- Hf₃TiMn₃CrFe₄N₁₂(213) surface in Amm2, no. 38: ML-DFT-r2SCAN work function Φ 3.77 eV
- P2/c InTaO4(110) on Fm-3m Pt(100), fit 2: ML-r2SCAN+rVV10 (remark: this method failed a lab check) ideal work of separation (W_sep) 1.68 J/m²
- Al0.875Ga0.125As/In0.5Al0.5P on GaAs(001): ML-HSE06 + SOC (remark: this method failed a lab check) CBO (In₀.₅Al₀.₅P − Al₀.₈₇₅Ga₀.₁₂₅As) -0.06 eV
- amorphous Ga₀.₈Si₀.₂O₁.₁₆N₀.₂₉ on top of 4H-SiC: ML-r2SCAN with hybrid band edges (remark: a learned potential made the glass; this method failed a lab check) conduction-band offset ΔEc (Ga₀.₈Si₀.₂O₁.₁₆N₀.₂₉ relative to 4H-SiC) -0.58 eV
- CeHBr₂ in R3m, no. 160, at a temperature of 300 K: ML-r2SCAN+rVV10 κL (isotopically pure) 4.7 W/(m·K)
- ZnGe2P2 in P-3m1: ML-r2SCAN+rVV10 predicted band-gap energy 0.00 eV
- strontium aluminate in C2, no. 5: ML-DFT-HSE06 static k value 10.0
- YSbO₄ in P422, no. 89: ML-r2SCAN, with HSE06's ε∞ static k value 12.1
- AgTaS3 in Cc, S vacancy, in the growth that favours it most: ML-r2SCAN with HSE06 band edges (remark: further charges may be stable) defect formation energy at mid-gap 1.22 eV
- GaPSb (6.25% Sb)/GaAsP (68.75% P) heterojunction on a (001) In₀.₈₇₅Al₀.₁₂₅As substrate: ML-HSE06 + SOC (remark: this method failed a lab check) CBO (GaAs₀.₃₁₂₅P₀.₆₈₇₅ − GaP₀.₉₃₇₅Sb₀.₀₆₂₅) 0.07 eV
- Sn₄BiTePSe₃ in P3m1, no. 156: ML-DFT-r2SCAN Drude plasma energy ħΩ_p 0.90 eV
- Al₇Sn₃Bi₃As₂ in P4/mbm, no. 127: ML-r2SCAN+rVV10 predicted band-gap energy 0.00 eV
- Ag₂Sc₃AsTe₄ in R-3m, no. 166: ML-DFT-r2SCAN compression modulus 62 GPa
- largely disordered AuLa on amorphous Al2O3: ML-DFT-r2SCAN (remark: a learned potential made the glass) rigid work of separation 3.21 J/m²
- Fr₂VBr₅F in I4mm, no. 107: ML-r2SCAN+U+rVV10 mh* 3.22 m0
- trigonal Mg₃Sb₂(10-11) on a cubic ZnSe(110) substrate: ML-r2SCAN+rVV10 with HSE06 band edges VBO (Mg₃Sb₂ − ZnSe) 1.44 eV